These calculated values have been blurred a little, so none is exact

| Formula | Case | Theory | Transition level above valence band (0/-1) [eV] |
|---|---|---|---|
| α-quartz SiO2 | one Ge atom in place of a host Si atom immediately neighbouring the N_O substitutional defect | approximate HSE06 | 3.68 |